Estimates, from a fitted model

For each compound: ML-estimated modulus of elasticity [GPa]; ML-estimated highest zone-centre phonon frequency [cm⁻¹]
Zr1.84Ni2Ga1.16 = 168 254
Nd2Zr2Se7 = 81 246
Ho2Yb2Lu2Ge6O21 = 168 907
HoAl2C2 = 278 679
HoAlC = 186 636
Ce2Al3Mo4N3 = 220 635
Sr2LuCu3O7 = 169 603
Ta6AlSiC4 = 326 712
NbNi2 = 216 248
Co1.6Ir0.4La = 89 236
GdH1.96N0.006Nb0.014 = 107 1148
Sc0.39Yb1.61Si2O7 = 193 1046
ZrFe2Al = 223 332
Ti0.65Ta0.11V0.2328Zr0.0072C = 468 729
Rh0.07Pd0.93 = 143 218
Yb0.51Mo0.49MnSi = 198 414
W0.55V2.45 = 136 278
YCo4Sb12 = 143 256
Sc2Ge2O7 = 185 953
Cr0.92Fe0.08 = 287 337
Na15Si4 = 20.7 256
Hf0.92Zr0.08O0.97 = 293 561
La6WO12 = 148 742
Pt3Se5Te = 74 229